Properties predicted by machine learning for real and hypothetical materials (not calculations).

triclinic CuSr2RaF8 (P-1)
functional: ML-r²SCAN
effective hole mass: 28 m_0

cubic FeCo(110)/cubic CoCr2O4(110) stack
functional: ML-r²SCAN+rVV10
remark: this method failed a lab check
work per unit area to separate the interface into two free surfaces: 2.1 J/m2